Estimates for ideal, clean interfaces

Pm-3m SrTl(110) on I-42d MgSiAs2(001) by ML-r2SCAN+rVV10 (remark: this method failed a lab check: work of separation) => interface separation energy 1.3 J m-2
Cmc21 Ag5SbS4(010) on R-3m RbLaS2(0001) by ML-r2SCAN+rVV10 => interface separation energy 0.2 J m-2
I-42m Cu2CdSiTe4(001) on Pm-3m SrZrO3(110) by ML-r2SCAN+rVV10 => interface separation energy 0.7 J m-2
hexagonal ZrTe(10-11) on cubic K2S(111) by ML-r2SCAN+rVV10 (remark: this method failed a lab check: work of separation) => interface separation energy 0.6 J m-2
orthorhombic AuSn4(001) on orthorhombic ZnCl2(110) by ML-r2SCAN+rVV10 (remark: this method failed a lab check: work of separation) => interface separation energy 0.4 J m-2
cubic NaBr(100) on orthorhombic SrSnO3(010) by ML-r2SCAN+rVV10 => interface separation energy 1.1 J m-2
W(100) (Im-3m) on hexagonal La(0001) by ML-r2SCAN+rVV10 => interface separation energy 3.5 J m-2
Pb(111) on a LaInO3(010) substrate by ML-r2SCAN+rVV10 (remark: this method failed a lab check: a work of adhesion's change between two substrates) => work of interfacial separation per unit area 1.8 J m-2